Surrogate-model predictions

zinc-blende GaAs, interstitial Mn atom and one Ga atom in place of a host As atom side by side | ML-HSE06 | binding energy of the complex formed via Ga_As(-1) + Mn_i(+1) → Ga_As–Mn_i(0): 1.59 eV
SiO2, diffusing I interstitials [-1], α-quartz | surrogate HSE06 | hopping barrier for long-range diffusion: 0.4 eV
alpha-Al2O3, complex of lithium replacing an aluminum atom and substitutional zinc on the aluminum sublattice | estimated HSE06 (remark: shallow levels aren't counted) | +1/0 thermodynamic level below the CBM: 7.42 eV
ZrSiO4, 0 state of the Se_O-V_O pair, zircon-type | surrogate r2SCAN | migration energy: 3.83 eV
diamond cubic Si [Fd-3m], nearest-neighbor pair of interstitial Mn and a Cr_i interstitial | ML-estimated HSE06 (remark: shallow levels aren't counted) | energy of the +2/+1 transition below the conduction band bottom: 0.77 eV
rutile SnO2, Y at a site normally held by Sn and the Mo-on-Sn substitution on neighbouring sites | surrogate HSE06 | stabilization energy of the pair in Mo_Sn(+2) + Y_Sn(-1) → Mo_Sn–Y_Sn(+1): 1.24 eV
polar orthorhombic HfO2 [Pca21], Si on O's site next to Sr on Hf's site | ML-HSE06 | fixed-charge binding energy for Si_O(-1) + Sr_Hf(-2) → Si_O–Sr_Hf(-3): 0.02 eV
In0.5Ga0.5As, with In and Ga in alternate (001) planes (the real alloy is mostly random), mobile interstitial Pt in charge state +1 | ML-HSE06 | long-range migration barrier: 0.39 eV
4H-SiC [P63mc], nearest-neighbor pair of antimony in place of one silicon atom and substitutional carbon on the silicon sublattice | ML-predicted HSE06 | charge-conserving binding energy for C_Si(0) + Sb_Si(+1) + 2 e⁻ → C_Si–Sb_Si(-1): 0.21 eV
litharge-type SnO, nearest-neighbor pair of Ti on the Sn site and Al on the Sn site | surrogate HSE06 (remark: shallow levels aren't counted) | ε(+1/0) referenced to the valence band edge: 0.28 eV
bixbyite In2O3, F at a site normally held by O adjacent to Be occupying one In site | ML-HSE06 | binding energy in the neutral charge state: 2.36 eV
baddeleyite (ZrO2), nearest-neighbour configuration of an interstitial O atom and S occupying one O site | ML-estimated HSE06 | complex binding energy for total charge 0: 1.53 eV
wurtzite ZnO, aluminum in place of one zinc atom paired with yttrium replacing a zinc atom | ML-estimated HSE06 | binding energy (attraction positive) for Al_Zn(+1) + Y_Zn(+1) → Al_Zn–Y_Zn(+2): -0.42 eV
InGaZnO4 [P2/m], single Ba atom replacing Zn adjacent to Zn on the Ga sublattice, an ordered alloy | surrogate HSE06 (remark: shallow levels aren't counted) | energy of the 0/-1 transition above the valence band top: 0.93 eV
zinc-blende InP, Ca on In's site next to F on P's site | estimated HSE06 (remark: shallow levels aren't counted) | transition level above valence band (0/-1): 1.26 eV
anatase TiO2, C on Ti's site next to Sn on Ti's site | ML-predicted HSE06 | binding energy (positive if they attract) (between neutral defects): 0.21 eV